Within ML-r2SCAN+rVV10, CrIn3Ga2Se6S2 (C2/m) is found to have an energy advantage of parallel spin alignment over the best alternative arrangement of -5 meV per magnetic atom.